# Approximate values from a learned model for known or invented materials

ML-r2SCAN run on amorphous SiO2/HfO2 with an oxide layer of 50% Mo and 50% Y (remark: a learned potential made the glass; this method failed a lab check; the HfO2 is largely crystalline) finished: ΔVth = -0.257 V
ML-HSE06 + spin-orbit coupling run on Al₀.₂₅Ga₀.₇₅N–Mg₀.₀₆₂₅Zn₀.₉₃₇₅O heterointerface (substrate: GaN(0001)) (remark: this method failed a lab check) finished: conduction band lineup (Mg₀.₀₆₂₅Zn₀.₉₃₇₅O measured from Al₀.₂₅Ga₀.₇₅N) = -0.59 eV
ML-r2SCAN run on YTe₃S₄ (space group Pm3̄n), neutral yttrium vacancy (VY), Y-rich conditions finished: E_f = 5.93 eV
ML-r²SCAN+rVV10 run on double-layer Nb₂PtS₆ (remark: this method failed a lab check) finished: work of separation W_sep = 0.352 J/m^2
ML-r2SCAN run on Cs₂Rb₂TaReCl₁₀O₂ (space group C2/c) finished: predicted band gap = 1.15 eV
ML-HSE06 run on lanthanum cuprate (space group I4/mmm) finished: high-frequency dielectric constant = 4.79
ML-r2SCAN run on Ba₃Gd₄Sc₂O₁₂ (space group Cccm) finished: average linear thermal expansivity at T = 300 K = 9.6 ×10⁻⁶ K⁻¹
ML-r²SCAN+rVV10 run on AgNiSbS₃ (space group P2₁2₁2₁), (011) surface, from the bulk band edges finished: ionization potential (IP) = 5.47 eV
ML-r²SCAN+rVV10 run on amorphous Ge18Te37Se45 (remark: a learned potential made the glass) finished: mass density ρm = 4.81 g/cm3
ML-r²SCAN with HSE06 band edges run on magnesium titanate (space group C2/c), titanium self-interstitial (Tiᵢ) (remark: further charges may be stable) finished: (0/1−) level relative to the valence band maximum = 4.63 eV
ML-DD-RSH-CAM with spin-orbit coupling run on Ba3Ti2O7 (space group I4/mmm) finished: predicted band gap = 4.34 eV
ML-r²SCAN+rVV10 run on Cs₂CdSnTe₄ (space group Fddd), (001) surface finished: ionization potential (IP) = 4.67 eV
ML-HSE06 run on ordered K₁.₅Na₀.₅PoBr₂Cl₄ (space group P4/nmm) finished: predicted band gap = 3.24 eV
ML-r2SCAN run on Ni₃P₂ (space group Pnma), (001) surface finished: workfunction = 5.12 eV
ML-HSE06 run on Zn₅As₂S₁₀ (space group C222) finished: predicted band gap = 2.29 eV
ML-r²SCAN with HSE06 band edges run on Bi₂MnHfS₆ (space group P2₁/c), magnesium substitutional on bismuth (MgBi), Δμ at the growth limit of lowest defect ΔHf (remark: further charges may be stable) finished: defect formation energy at mid-gap = 0.52 eV